Approximate values: calculated results with some random noise added.

For the dopant energy at the interface relative to that in bulk Si0.75Ge0.25 of interstitial Br at the Si0.75Ge0.25/Si(110) interface (at a coverage of 1.19 × 10¹⁴ atoms cm⁻²) (remark: another sort of site lies lower; the alloy is an ordered stand-in), approximate HSE06 hybrid DFT yields about 0.02 eV.
The entry for Cd in place of Al or Ga at the interface of AlAs on GaAs(001) (1.56×10¹⁴ per cm²) records the approximate r2SCAN meta-GGA dopant energy at the interface relative to that in bulk GaAs as 0.1 eV.
This section concerns B in place of Al, Ga or In at the interface of In0.5Al0.5As on In0.5Ga0.5As(001) (1.44×10¹⁴ per cm²), whose dopant energy at the interface relative to that in bulk In0.5Ga0.5As in approximate HSE06 hybrid DFT is -0.04 eV.
According to approximate HSE06 hybrid DFT, the dopant energy at the interface relative to that in bulk GaAs for Al- or Ga-site Be at the Al0.5Ga0.5As-on-GaAs(001) interface (at a coverage of 1.56 × 10¹⁴ atoms cm⁻²) equals about 0.0 eV.
Question: For Al in place of Ge or Si at the interface of Si0.5Ge0.5 on Si(001) (1.69×10¹⁴ per cm²) (remark: the alloy is an ordered stand-in), what is the segregation energy from bulk Si in approximate r2SCAN meta-GGA? Answer: about -0.29 eV.
In approximate r2SCAN meta-GGA, the dopant energy at the interface relative to that in bulk GaAs associated with As- or P-site N at the In0.5Ga0.5P-on-GaAs(001) interface (at a coverage of 1.56 × 10¹⁴ atoms cm⁻²) is -0.29 eV.
Note on Fe in place of Al or Ga at the interface of AlN on GaN(0001) (2.85×10¹⁴ per cm²): dopant energy at the interface relative to that in bulk AlN with approximate r2SCAN meta-GGA is -0.08 eV.
For Sb substituting for Ge or Si at the interface between Si0.5Ge0.5 and the Ge(001) substrate (at a coverage of 0.78 × 10¹⁴ atoms cm⁻²) (remark: the alloy is an ordered stand-in), we find the approximate r2SCAN meta-GGA segregation energy from bulk Ge to be about -0.15 eV.
The approximate r2SCAN meta-GGA data give the dopant energy at the interface relative to that in bulk GaAs for Al- or Ga-site B at the Al0.5Ga0.5As-on-GaAs(001) interface (at a coverage of 0.78 × 10¹⁴ atoms cm⁻²) as 0.0 eV.
Checked the approximate HSE06 hybrid DFT dopant energy at the interface relative to that in bulk In0.5Ga0.5As for the In0.5Al0.5As/In0.5Ga0.5As(001) heterojunction with an interfacial H interstitial (at a coverage of 1.44 × 10¹⁴ atoms cm⁻²) and got about 0.08 eV.
